Crystal & Functional & Remark & n-type Schottky barrier height [eV] \\
\hline
Pm-3m LuMg(111) on I213 Hg3S2Cl2(100) & ML-r2SCAN+rVV10 with HSE06 band edges & this method failed a lab check & 0.40 \\
tetragonal CuAl$_2$(110)/orthorhombic Te$_2$SO$_7$(010) Schottky contact & ML-r2SCAN+rVV10 with HSE06 band edges & this method failed a lab check & 1.26 \\
I4/mmm MoSi2(001) on I-42m Cu2CdSnS4(001) & ML-r2SCAN+rVV10 with HSE06 band edges & this method failed a lab check & 0.11 \\
tetragonal NbP(001)/cubic CaF$_2$(111) Schottky contact & ML-r2SCAN+rVV10 with HSE06 band edges & this method failed a lab check & 2.33 \\
Cmcm CaAg(010) on P-3m1 MgI2(0001) & ML-r2SCAN+rVV10 with HSE06 band edges & this method failed a lab check & 0.07 \\
tetragonal VNi$_3$(101)/cubic MgAl$_2$O$_4$(111) Schottky contact & ML-r2SCAN+rVV10 with HSE06 band edges & this method failed a lab check & 2.20 \\
monoclinic CuAl(001)/rhombohedral ZnSnO$_3$(11-20) Schottky contact & ML-r2SCAN+rVV10 with HSE06 band edges & this method failed a lab check & -0.22 \\
B2 TiTc(100)/orthorhombic BaBr$_2$(100) Schottky contact & ML-r2SCAN+rVV10 with HSE06 band edges & this method failed a lab check & 1.43 \\
I4/mmm In(001) on Pm-3m RbCaF3(100) & ML-r2SCAN+rVV10 with HSE06 band edges & this method failed a lab check & 3.24 \\
tetragonal TiAl$_3$(112)/SiO$_2$(110) (I-42d) Schottky contact & ML-r2SCAN+rVV10 with HSE06 band edges & this method failed a lab check & 2.88 \\
rhombohedral HgIn(01-12)/cubic SrZrO$_3$(100) Schottky contact & ML-r2SCAN+rVV10 with HSE06 band edges & this method failed a lab check & 1.61 \\
Pnma Pt2Ge3(100) on I-42d AgGaSe2(101) & ML-r2SCAN+rVV10 with HSE06 band edges & this method failed a lab check & 0.48 \\
hexagonal Mg(0001)/hexagonal CdS(0001)A Schottky contact & ML-r2SCAN+rVV10 with HSE06 band edges & this method failed a lab check & 0.12 \\
monoclinic NbAs$_2$(20-1)/X$_1$-La$_2$SiO$_5$(010) Schottky contact, coincidence cell 2 & ML-r2SCAN+rVV10 with HSE06 band edges & this method failed a lab check & 3.09 \\
monoclinic Ni$_3$Sn$_4$(20-1)/chalcopyrite CuBS$_2$(101) Schottky contact & ML-r2SCAN+rVV10 with HSE06 band edges & this method failed a lab check & 1.65 \\
Fm-3m Al(111) on P21/c La2SiO5(010) & ML-r2SCAN+rVV10 with HSE06 band edges & this method failed a lab check & 1.94 \\
monoclinic Ni$_3$Sn$_4$(100)/orthorhombic Sr$_2$In$_2$O$_5$(100) Schottky contact & ML-r2SCAN+rVV10 with HSE06 band edges & this method failed a lab check & 0.83 \\
fcc Pd(110)/cubic Li$_3$Sb(110) Schottky contact & ML-r2SCAN+rVV10 with HSE06 band edges & this method failed a lab check & 0.77 \\
tetragonal TiAl(110)/tetragonal BaAu$_2$O$_4$(100) Schottky contact & ML-r2SCAN+rVV10 with HSE06 band edges & this method failed a lab check & 1.00 \\
P63/mmc V2GaC(0001) on Cmce KO(110) & ML-r2SCAN+rVV10 with HSE06 band edges & this method failed a lab check & 2.22 \\
P63/mmc Pt2Si3(0001) on R32 Ga7Te10(01-12) & ML-r2SCAN+rVV10 with HSE06 band edges & this method failed a lab check & 0.94 \\
rhombohedral Bi(0001)/SiO$_2$(001) (P4$_1$2$_1$2) Schottky contact & ML-r2SCAN+rVV10 with HSE06 band edges & this method failed a lab check & 3.16 \\
TiSi$_2$(010) (Fddd)/monoclinic BiSe$_2$(10-1) Schottky contact & ML-r2SCAN+rVV10 with HSE06 band edges & this method failed a lab check & 0.43 \\
trigonal SiTe$_2$(10-10)/monoclinic PbTi$_3$O$_7$(001) Schottky contact & ML-r2SCAN+rVV10 with HSE06 band edges & this method failed a lab check & 1.45 \\